Learned estimates of DFT results for possibly hypothetical materials (not calculations).

We ran ML-DFT (r2SCAN) on Ag₁₅In₄Zn [P4/mmm, #123] and found that its room-temperature resistivity is 6.0 uOhm cm.
We ran ML-DFT (PBEsol) on CN₃Sn₄ [P2/c, #13] and found that its room-temperature resistivity is 22.9 uOhm cm.
When Dy₂HfRu₃ [P4/mmm, #123] is calculated with ML-DFT (r2SCAN), the room-temperature resistivity is 5.5 uOhm cm.
We ran ML-DFT (r2SCAN) on La₃Ti₈Y [P-1, #2] and found that its room-temperature resistivity is 211 uOhm cm.
We ran ML-DFT (r2SCAN) on F₆HfO₄Re₅Zr₆ [P-62m, #189] and found that its room-temperature resistivity is 74 uOhm cm.
We ran ML-DFT (r2SCAN) on Co₃FeN₄ [I-42m, #121] and found that its room-temperature resistivity is 28.1 uOhm cm.
We ran ML-DFT (r2SCAN) on PtY [P6₃/mmc, #194] and found that its room-temperature resistivity is 17.1 uOhm cm.
We ran ML-DFT (r2SCAN) on B₅₀BeCo₂Mn₃Re₂₁ [P4/mmm, #123] and found that its room-temperature resistivity is 23.3 uOhm cm.
We ran ML-DFT (r2SCAN) on GaHf₂ [I4/mcm, #140] and found that its room-temperature resistivity is 36.3 uOhm cm.
When Ba4SrLa5GaCo2 [R3m] is calculated with ML-DFT (PBEsol), the room-temperature resistivity is 130 uOhm cm.
We ran ML-DFT (r2SCAN) on NiRh₃Sc₃Ti [Pna2₁, #33] and found that its room-temperature resistivity is 19.4 uOhm cm.
When CoInSn [F-43m] is calculated with ML-PBEsol + spin-orbit coupling, the room-temperature resistivity is 16.4 uOhm cm.
We ran ML-DFT (r2SCAN) on NbTa₄V [C2/m, #12] and found that its room-temperature resistivity is 47 uOhm cm.
We ran ML-PBEsol + spin-orbit coupling on Ti₃W [P4/mmm, #123] and found that its room-temperature resistivity is 67 uOhm cm.
We ran ML-DFT (r2SCAN) on HfLa₃N₄ [Cmmm, #65] and found that its room-temperature resistivity is 36.8 uOhm cm.
When SrCoSn3 [I4mm] is calculated with ML-PBEsol + spin-orbit coupling, the room-temperature resistivity is 30.5 uOhm cm.
When Ta3Ni2In [Fd-3m] is calculated with ML-DFT (r2SCAN), the room-temperature resistivity is 210 uOhm cm.
We ran ML-DFT (r2SCAN) on In₅Mo₅O₁₄ [I4/mmm, #139] and found that its room-temperature resistivity is 79 uOhm cm.
We ran ML-DFT (r2SCAN) on Hf₄N₃Si [Pm-3m, #221] and found that its room-temperature resistivity is 32.5 uOhm cm.
When Hf₃Sb [Pm-3n, #223] is calculated with ML-DFT (PBEsol), the room-temperature resistivity is 75 uOhm cm.
When AgAu₂Ca [Cmcm, #63] is calculated with ML-DFT (r2SCAN), the room-temperature resistivity is 11.1 uOhm cm.
We ran ML-DFT (PBEsol) on AsCoSc [Pnma, #62] and found that its room-temperature resistivity is 91 uOhm cm.
When ScSi₃Ti [Cmcm, #63] is calculated with ML-DFT (r2SCAN), the room-temperature resistivity is 24.9 uOhm cm.
We ran ML-DFT (r2SCAN) on CoTiAl [P4/nmm] and found that its room-temperature resistivity is 31.4 uOhm cm.
We ran ML-DFT (r2SCAN) on Ba3Sr12Mg7Tl4Ag12 [P4/mmm] and found that its room-temperature resistivity is 52 uOhm cm.
We ran ML-PBEsol + spin-orbit coupling on EuNi₅ [P6/mmm, #191] and found that its room-temperature resistivity is 14.1 uOhm cm.
When Al₈Fe₄Th [I4/mmm, #139] is calculated with ML-DFT (PBEsol), the room-temperature resistivity is 34.6 uOhm cm.
We ran ML-DFT (r2SCAN) on As₃SScSe₆Zr₃ [R-3m, #166] and found that its room-temperature resistivity is 78 uOhm cm.
We ran ML-DFT (r2SCAN) on Zr2PO2 [R-3m] and found that its room-temperature resistivity is 58 uOhm cm.
We ran ML-DFT (r2SCAN) on Ca₃Mo₆PrTi₁₀ [Cmcm, #63] and found that its room-temperature resistivity is 106 uOhm cm.
We ran ML-DFT (r2SCAN) on In₈Pd₄Sr [I4/mmm, #139] and found that its room-temperature resistivity is 18.6 uOhm cm.
When Bi₂CrSc₆ [P-62m, #189] is calculated with ML-PBEsol + spin-orbit coupling, the room-temperature resistivity is 123 uOhm cm.